Properties predicted by machine learning:

CaZnAsO<sub>4</sub>F (C2/c), at 300 K / ML-r2SCAN meta-GGA / isotope-pure lattice thermal conductivity (LTC): 1.91 W m⁻¹ K⁻¹
K2SrGeO4 (I-42m) / ML-r2SCAN meta-GGA / directionally averaged lattice thermal conductivity κ<sub>l</sub> at 300 K for a monoisotopic composition (Peierls–Boltzmann equation, r2SCAN): 1.88 W m⁻¹ K⁻¹
Y2PdSe3 (Pnma) / ML-r²SCAN+rVV10 / directionally averaged lattice thermal conductivity κ<sub>l</sub> at 300 K for a monoisotopic composition (Peierls–Boltzmann equation, r2SCAN): 0.88 W m⁻¹ K⁻¹
Sr2Sb2S5 (P21/c), at 300 K / ML-r2SCAN meta-GGA / isotope-pure lattice thermal conductivity (LTC): 1.07 W m⁻¹ K⁻¹
Cs<sub>2</sub>SiSe<sub>2</sub>S (C2/m) / ML-r²SCAN+rVV10 / directionally averaged lattice thermal conductivity κ<sub>l</sub> at 300 K for a monoisotopic composition (Peierls–Boltzmann equation, r2SCAN): 0.45 W m⁻¹ K⁻¹
Na<sub>6</sub>Sb<sub>2</sub>Mg<sub>2</sub>HgCdO<sub>12</sub> (P2), temperature: 300 / ML-r2SCAN meta-GGA / directionally averaged lattice thermal conductivity κ<sub>l</sub> at 300 K for a monoisotopic composition (Peierls–Boltzmann equation, r2SCAN): 2.76 W m⁻¹ K⁻¹
PdNiO<sub>2</sub> (Pmna), at 300 K / ML-r2SCAN meta-GGA / isotope-pure lattice thermal conductivity (LTC): 75 W m⁻¹ K⁻¹
HgZnSn2P4 (I-4) / ML-r2SCAN meta-GGA / directionally averaged lattice thermal conductivity κ<sub>l</sub> at 300 K for a monoisotopic composition (Peierls–Boltzmann equation, r2SCAN): 7.8 W m⁻¹ K⁻¹
Fe<sub>4</sub>As<sub>5</sub>Te<sub>3</sub> (P1), temperature: 300 / ML-r²SCAN+rVV10 / directionally averaged lattice thermal conductivity κ<sub>l</sub> at 300 K for a monoisotopic composition (Peierls–Boltzmann equation, r2SCAN): 14.4 W m⁻¹ K⁻¹
Cu<sub>2</sub>BaGeS<sub>4</sub> (I-42m) / ML-r2SCAN meta-GGA / directionally averaged lattice thermal conductivity κ<sub>l</sub> at 300 K for a monoisotopic composition (Peierls–Boltzmann equation, r2SCAN): 1.69 W m⁻¹ K⁻¹
UBaPO<sub>2</sub> (Cmcm), at 300 K / ML-r2SCAN meta-GGA / isotope-pure lattice thermal conductivity (LTC): 5.9 W m⁻¹ K⁻¹
Hg<sub>2</sub>Be<sub>4</sub>Ge<sub>4</sub>As<sub>5</sub>P<sub>7</sub> (P2<sub>1</sub>/c) / ML-r²SCAN+rVV10 / directionally averaged lattice thermal conductivity κ<sub>l</sub> at 300 K for a monoisotopic composition (Peierls–Boltzmann equation, r2SCAN): 4.0 W m⁻¹ K⁻¹
MgNaAs (P4/nmm), at 300 K / ML-r²SCAN+rVV10 / isotope-pure lattice thermal conductivity (LTC): 2.73 W m⁻¹ K⁻¹
BeMg<sub>3</sub>GeSe<sub>5</sub> (P-1), at 300 K / ML-r2SCAN meta-GGA / isotope-pure lattice thermal conductivity (LTC): 2.03 W m⁻¹ K⁻¹
RbBO2 (Amm2) / ML-r²SCAN+rVV10 / directionally averaged lattice thermal conductivity κ<sub>l</sub> at 300 K for a monoisotopic composition (Peierls–Boltzmann equation, r2SCAN): 1.58 W m⁻¹ K⁻¹
Sc2GeTe4 (C2/m), at 300 K / ML-r²SCAN+rVV10 / isotope-pure lattice thermal conductivity (LTC): 1.16 W m⁻¹ K⁻¹
Sc<sub>2</sub>ZnGeO<sub>6</sub> (R3), at 300 K / ML-r2SCAN meta-GGA / isotope-pure lattice thermal conductivity (LTC): 5.7 W m⁻¹ K⁻¹
CrCaF<sub>5</sub> (R-3c), at 300 K / ML-r²SCAN+U / isotope-pure lattice thermal conductivity (LTC): 2.89 W m⁻¹ K⁻¹
BiB<sub>6</sub>Te<sub>7</sub>AuS<sub>7</sub> (Cmcm), at 300 K / ML-r2SCAN meta-GGA / isotope-pure lattice thermal conductivity (LTC): 1.49 W m⁻¹ K⁻¹
MgErCsTe<sub>3</sub> (Cmcm) / ML-r²SCAN+rVV10 / directionally averaged lattice thermal conductivity κ<sub>l</sub> at 300 K for a monoisotopic composition (Peierls–Boltzmann equation, r2SCAN): 1.15 W m⁻¹ K⁻¹
Al<sub>2</sub>ZnS<sub>4</sub> (R32), temperature: 300 / ML-r2SCAN meta-GGA / directionally averaged lattice thermal conductivity κ<sub>l</sub> at 300 K for a monoisotopic composition (Peierls–Boltzmann equation, r2SCAN): 8.9 W m⁻¹ K⁻¹
Mn<sub>3</sub>Cs<sub>2</sub>Se<sub>4</sub> (Ibam), at 300 K / ML-r2SCAN meta-GGA / isotope-pure lattice thermal conductivity (LTC): 1.40 W m⁻¹ K⁻¹
Al<sub>11</sub>O<sub>15</sub>P (P1) / ML-r2SCAN meta-GGA / directionally averaged lattice thermal conductivity κ<sub>l</sub> at 300 K for a monoisotopic composition (Peierls–Boltzmann equation, r2SCAN): 23.6 W m⁻¹ K⁻¹
HgRb<sub>2</sub>B<sub>9</sub>Se<sub>9</sub> (P-1) / ML-r2SCAN meta-GGA / directionally averaged lattice thermal conductivity κ<sub>l</sub> at 300 K for a monoisotopic composition (Peierls–Boltzmann equation, r2SCAN): 0.40 W m⁻¹ K⁻¹
La<sub>2</sub>AcBSe<sub>2</sub>O<sub>4</sub> (I4mm), at 300 K / ML-r2SCAN meta-GGA / isotope-pure lattice thermal conductivity (LTC): 2.72 W m⁻¹ K⁻¹
Be<sub>3</sub>Mn<sub>2</sub>Mg<sub>3</sub>Si<sub>3</sub>S<sub>16</sub> (I4<sub>1</sub>/amd), temperature: 300 / ML-r²SCAN+rVV10 / directionally averaged lattice thermal conductivity κ<sub>l</sub> at 300 K for a monoisotopic composition (Peierls–Boltzmann equation, r2SCAN): 5.6 W m⁻¹ K⁻¹
Ca11(CN2)2N6 (P42/mnm) / ML-r2SCAN meta-GGA / directionally averaged lattice thermal conductivity κ<sub>l</sub> at 300 K for a monoisotopic composition (Peierls–Boltzmann equation, r2SCAN): 1.92 W m⁻¹ K⁻¹
In<sub>2</sub>Ca<sub>3</sub>Te<sub>6</sub> (C2) / ML-r²SCAN+rVV10 / directionally averaged lattice thermal conductivity κ<sub>l</sub> at 300 K for a monoisotopic composition (Peierls–Boltzmann equation, r2SCAN): 0.75 W m⁻¹ K⁻¹
Y<sub>4</sub>Zr<sub>2</sub>Re<sub>4</sub>Bi<sub>2</sub>Te<sub>8</sub>Pd (Cm), at 300 K / ML-r2SCAN meta-GGA / isotope-pure lattice thermal conductivity (LTC): 1.90 W m⁻¹ K⁻¹
CrMg<sub>5</sub>TeSe<sub>3</sub>S<sub>2</sub> (I4<sub>1</sub>/a) / ML-r2SCAN meta-GGA / directionally averaged lattice thermal conductivity κ<sub>l</sub> at 300 K for a monoisotopic composition (Peierls–Boltzmann equation, r2SCAN): 2.72 W m⁻¹ K⁻¹
Be<sub>3</sub>ZnNaF<sub>9</sub> (P-31m), at 300 K / ML-r2SCAN meta-GGA / isotope-pure lattice thermal conductivity (LTC): 2.23 W m⁻¹ K⁻¹